## B2Mo3O12 (space group C2/c)
ML-r2SCAN results
effective mass of holes: 8.6 mₑ

## CuLa3Se6 (space group P2_1/m), at 300 K
ML-r²SCAN+rVV10 results
phonon thermal conductivity of the isotopically pure crystal: 1.48 W/mK

## amorphous Co50Ta25Hf25
ML-r2SCAN results
remark: a learned potential made the glass; the modulus is about 15% above a fully relaxed glass's
elastic modulus (E): 133 GPa

## Al2Pd4La3 (space group C2/m)
ML-r2SCAN results
Drude plasma energy ħΩ_p: 3.28 eV

## Ir2RuRe (space group P-6m2)
ML-r2SCAN results
Drude plasma energy ħΩ_p: 6.50 eV

## Co3Fe3Ga6Zn2 (space group P-3m1)
ML-r2SCAN results
Drude plasma energy ħΩ_p: 3.28 eV

## In0.75Al0.1875Ga0.0625As0.75Sb0.25/ZnSe0.0625Te0.9375 heterojunction (substrate: InAs(110))
ML-HSE06+SOC results
remark: this method failed a lab check
band offset VBM(In0.75Al0.1875Ga0.0625As0.75Sb0.25) − VBM(ZnSe0.0625Te0.9375): 0.31 eV

## OsO2/c-BN(110)
ML-r²SCAN with HSE06 band edges results
remark: this method failed a lab check
electron barrier height: 4.36 eV

## Al2InZnAs3Te (space group Cmc2_1)
ML-r²SCAN+rVV10 results
bulk elastic modulus: 64 GPa

## Ta6SrO16 (space group Amm2), V_O⁰, O-rich
ML-r2SCAN results
E_f: 5.20 eV

## LaGa0.25Sc0.75O3/BaGeO3 heterojunction (substrate: PbZrO3(001))
an ML model of a dielectric-dependent hybrid+SOC results
remark: this method failed a lab check
band offset VBM(LaGa0.25Sc0.75O3) − VBM(BaGeO3): -0.16 eV

## Pb(110) on a CuAlSe2(101) substrate
ML-r²SCAN+rVV10 with HSE06 band edges results
remark: this method failed a lab check
electron barrier height: 1.18 eV